Properties predicted by machine learning

When tetragonal Sr₅As₃F in I4/mcm, tetragonal is calculated with ML-DFT-HSE06, the high-frequency dielectric constant ε_∞ is 7.19.
We ran ML-r2SCAN and r2SCAN+rVV10 on Sb2Te2O7 in C2/m and found that its high-frequency dielectric constant ε_∞ is 4.72.